Tl₂ScUSe₄ in P2/m, No. 10 | ML-HSE06 hybrid DFT | predicted band gap: 0.67 eV
SrKPoF in P2₁, No. 4 | ML-DD-RSH-CAM with spin-orbit coupling | predicted band gap: 3.03 eV